Estimates for ideal, clean interfaces

We ran estimated r2SCAN+rVV10 on Pnma Ni2Si(101) on R-3m RbSmS2(0001) (remark: this method failed a lab check: work of separation) and found that its work per unit area to separate the interface into two free surfaces is 0.45 J/m². When hexagonal Re(10-10)/orthorhombic PbCl₂(001) is calculated with estimated r2SCAN+rVV10 (remark: this method failed a lab check: work of separation), the work per unit area to separate the interface into two free surfaces is 1.11 J/m².